{"compound": "Ag2HgSnSe2S2", "space_group": "Fmm2", "method": "ML-r2SCAN and r2SCAN+rVV10", "ionic permittivity": 4.9}
{"compound": "Mg2Be2Al2Te7", "space_group": "C2, monoclinic", "method": "ML-DFT-r2SCAN", "ionic permittivity": 2.24}